Estimated by a model fitted to DFT

According to surrogate r2SCAN+rVV10, LiGa(100) on a Mo3B2(100) substrate has a work of separation (WoS) of 3.39 J/m^2.
According to surrogate r2SCAN+rVV10, NiSb(0001) on a Li3Sb(111) substrate (remark: this method failed a lab check: work of separation) has a work of separation (WoS) of 1.61 J/m^2.
At the surrogate r2SCAN+rVV10 level, Pnma Ru2Si(010) on P63/mcm Ti5Si3(10-11) shows a work of separation (WoS) of 4.55 J/m^2.
At the surrogate r2SCAN+rVV10 level, RbSmS2(10-14) on a RuAl2(001) substrate shows a work of separation (WoS) of 1.12 J/m^2.